Learned estimates of DFT results for known or invented materials (not calculations).

an ML model of a learned potential run on amorphous 51.2Al2O3·37.4SiO2·11.4Y2O3 finished: density ρ = 3.12 g/cc
ML-DFT-HSE06 run on MgAl3SiO6(BO3) in Pnma finished: estimated band gap = 6.90 eV
ML-DFT-HSE06 run on Sr2GaAsTe5 in Cmc21 finished: estimated band gap = 1.18 eV
ML-DFT-HSE06 run on Nd2Si2SnSeS4O4 in P-1 finished: high-frequency relative permittivity = 4.71
ML-DFT-r2SCAN run on amorphous 28.8In2O3·22.7Ga2O3·30.3ZnO·18.2WO3 (remark: a learned potential made the glass) finished: static relative permittivity = 14.7
ML-r²SCAN+rVV10 run on BiTlBr6 in P-1 finished: valence-band hole effective mass = 2.43 m_e
ML-DFT-r2SCAN run on amorphous Al64Ge28Zr8 oxide (remark: a learned potential made the glass) finished: static relative permittivity = 9.7
ML-r²SCAN with HSE06's shift run on amorphous Si0.9La0.1O1.232N0.479 (remark: a learned potential made the glass; this method failed a lab check) finished: estimated Tauc gap = 5.38 eV